Surrogate-model predictions

{"formula": "W(110)–scheelite-type BaWO4(001) interface", "xc": "estimated r²SCAN+rVV10", "remark": "this method failed a lab check: a work of adhesion's change between two substrates", "work of separation [J m-2]": 1.2}
{"formula": "R-3m CuCrO2(1-102) on I-42d AgAlSe2(101)", "xc": "estimated r²SCAN+rVV10", "work of separation [J m-2]": 1.29}